Surrogate-model predictions

With surrogate r²SCAN, we obtain for Mg migration by the vacancy mechanism in SiC (P63mc) (4H, on C's site, paired with a vacancy of C, charge -3) a migration barrier of 3.97 eV.

With ML-predicted HSE06, we obtain for Tiᵢ diffusion in bulk 2H-tungsten diselenide (+1 charge state) a migration barrier of 1.58 eV.

With ML-predicted r²SCAN, we obtain for Auᵢ diffusion in zinc blende cadmium telluride (-1 charge state) a migration barrier of 0.75 eV.

Calculations on the W–vacancy pair moving on the Ga sublattice in zinc blende gallium antimonide (+1 charge state) with surrogate r²SCAN yield a migration barrier of 1.87 eV.

Calculations on Si migration by the vacancy mechanism in HfO2 (P21/c) (monoclinic, on O's site, paired with a vacancy of O, charge +2) with estimated r²SCAN yield a migration barrier of 2.69 eV.

With ML-predicted HSE06, we obtain for the Al–vacancy pair moving on the Zr sublattice in tetragonal zirconium oxide (-5 charge state) a migration barrier of 2.89 eV.

Calculations on the Ga–vacancy pair moving on the O sublattice in bixbyite yttrium(III) oxide (+1 charge state) with ML-predicted r²SCAN yield a migration barrier of 2.4 eV.

Calculations on Nᵢ diffusion in corundum aluminium oxide (+1 charge state) with ML-r²SCAN yield a migration barrier of 2.49 eV.

Calculations on Sn migration by the interstitial mechanism in MgO (Fm-3m) (rock-salt, charge 0) with ML-r²SCAN yield a migration barrier of 0.65 eV.

With estimated r²SCAN, we obtain for the I–vacancy pair moving on the O sublattice in β-gallia (-1 charge state) a migration barrier of 3.88 eV.

With estimated r²SCAN, we obtain for Co migration by the interstitial mechanism in GaP (F-43m) (zinc-blende, charge 0) a migration barrier of 0.43 eV.

Calculations on interstitial vanadium diffusion in wurtzite aluminum nitride (+3 charge state) with ML-r²SCAN yield a migration barrier of 2.01 eV.

With surrogate r²SCAN, we obtain for Cl migration by the vacancy mechanism in CoSi2 (Fm-3m) (fluorite-type, on Co's site, paired with a vacancy of Co) a migration barrier of 2.82 eV.

With ML-predicted r²SCAN, we obtain for the Se–vacancy pair moving on the Mo sublattice in bcc molybdenum a migration barrier of 1.63 eV.

Calculations on Crᵢ diffusion in garnet Y₃Al₅O₁₂ (neutral) with ML-predicted HSE06 yield a migration barrier of 0.68 eV.

With surrogate r²SCAN, we obtain for Pdᵢ diffusion in zircon-type ZrSiO₄ (+2 charge state) a migration barrier of 0.82 eV.